Estimated by a model fitted to DFT

{"compound": "tetragonal BaHCl(001) with a rhombohedral Ti2O3(11-20) overlayer", "method": "ML-r2SCAN+rVV10", "remark": "this method failed a lab check: work of separation", "work of separation [J/m²]": 0.76}
{"compound": "Cmcm YSi(010) on P63/mmc BaAgP(10-12)", "method": "ML-r2SCAN+rVV10", "remark": "this method failed a lab check: work of separation", "work of separation [J/m²]": 1.41}